Estimated by a model fitted to DFT

I-42m V3S(101) on Cmc21 Si2N2O(110) was studied in ML-predicted r2SCAN+rVV10 (remark: this method failed a lab check: work of separation), where its work of separation equals 2.8 J/m². Within ML-predicted r2SCAN+rVV10, Nb3B4(001) (Immm)/Cu3TaSe4(110) (P-43m) (remark: this method failed a lab check: work of separation) is found to have a work of separation of 2 J/m². WB(001) (I41/amd)/MgB2(10-11) (P6/mmm) was studied in ML-predicted r2SCAN+rVV10, where its work of separation equals 3.6 J/m². Ta2C(0001) (P-3m1)/CaAgP(10-10) (P-62m) was studied in ML-predicted r2SCAN+rVV10 (remark: this method failed a lab check: work of separation), where its work of separation equals 3.4 J/m². Hf(10-11) (P63/mmc)/CoGa(110) (Pm-3m) was studied in ML-predicted r2SCAN+rVV10, where its work of separation equals 3.9 J/m². YAg(100) (Pm-3m)/Ti(10-10) (P63/mmc) was studied in ML-predicted r2SCAN+rVV10, where its work of separation equals 2.8 J/m². Within ML-predicted r2SCAN+rVV10, CaCl2(100) (Pnnm)/BaHCl(001) (P4/nmm) is found to have a work of separation of 0.2 J/m². Within ML-predicted r2SCAN+rVV10, the interface between Y(0001) and ThO2(111) (remark: this method failed a lab check: a work of adhesion's change between two substrates) is found to have a work of separation of 1.4 J/m². I4/mcm Ta5Si3(211) on P21/m PbTi3O7(001) was studied in ML-predicted r2SCAN+rVV10 (remark: this method failed a lab check: work of separation), where its work of separation equals 2.1 J/m². Ni3N(11-21) (P6322)/Co(0001) (P63/mmc) was studied in ML-predicted r2SCAN+rVV10, where its work of separation equals 4 J/m². Cmcm BaPd(010) on Cmcm TiSi2(010) was studied in ML-predicted r2SCAN+rVV10, where its work of separation equals 1.5 J/m². Within ML-predicted r2SCAN+rVV10, Fd-3m NdPt2(110) on P213 CoSi(110) is found to have a work of separation of 3.2 J/m². Ta2O5(111) (C2/c)/Si2N2O(110) (Cmc21) was studied in ML-predicted r2SCAN+rVV10, where its work of separation equals 2.1 J/m². Pm-3n V3Ge(110) on Pnma CoB(210) was studied in ML-predicted r2SCAN+rVV10, where its work of separation equals 5.2 J/m². Within ML-predicted r2SCAN+rVV10, AlF3(01-12) (R-3c)/SiO2(100) (P41212) is found to have a work of separation of 1.9 J/m². Within ML-predicted r2SCAN+rVV10, Fd-3m SrPd2(100) on F-43m GaAs(100) (remark: this method failed a lab check: work of separation) is found to have a work of separation of 2.4 J/m².